These calculated values have been blurred a little, so none is exact.

At the approximate r²SCAN level, the segregation energy (from the interior of GaAs) for the Sb-for-As or Sb-for-P substitution at the heterointerface of In0.5Ga0.5P on (001)-oriented GaAs (2D concentration of 1.56×10¹⁴ atoms per cm²) is -0.03 eV.
The segregation energy (from the interior of In0.5Al0.5As) obtained with approximate r²SCAN for Mg in place of Al or In at the interface of In0.5Al0.5As on InP(001) (1.43×10¹⁴ per cm²) is 0.04 eV.
In approximate dielectric-dependent hybrid+SOC, the hole barrier from the first layer into the second associated with the KTaO3/BiScO3 heterojunction, strained to BiScO3 (001) is -0.54 eV.
Using approximate r²SCAN, we find that the transition level above valence band (-1/-2) for the (Hf_{In} + Va_{In}) complex in IGZO (P2/m, chemically ordered alloy) (remark: Hf_In–v_In can rearrange into a lower defect) is 0.0 eV.
The value we adopt for the approximate HSE transition level above valence band (0/-1) of the (N_{O} + F_{i}) complex in IGZO (P2/m, chemically ordered alloy) (remark: N_O–F_i(0) can rearrange into a lower defect; the host may rearrange around N_O–F_i(0); N_O–F_i can rearrange into a lower defect) is about 1.78 eV.
